Estimated by a model fitted to DFT

1. zinc-blende BAs in No. 216, diffusion of B-site Sb via B vacancies, q=+1: ML-r2SCAN meta-GGA migration barrier 4.11 eV
2. zinc-blende ZnTe in No. 216, diffusion of Te-site O via Te vacancies, q=-2: ML-predicted HSE06 hybrid DFT migration barrier 2.28 eV
3. polar orthorhombic HfO2 in No. 29, Co_i diffusion, q=+2: ML-predicted HSE06 hybrid DFT migration barrier 2.76 eV
4. ZrO2 in P42/nmc, Se migration by the interstitial mechanism, tetragonal, charge 0: surrogate r2SCAN meta-GGA migration barrier 0.97 eV